Surrogate-model predictions

Compound, Method, Remark, Work of separation per unit area [J/m²]
P-4m2 AlInAs2(100) [zincblende (110)] on R-3m B6As(10-11), ML-estimated r²SCAN+rVV10, -, 2.04
tetragonal Zr₂Ni(110)/rhombohedral YOF(0001) stack, ML-estimated r²SCAN+rVV10, this method failed a lab check: work of separation, 0.96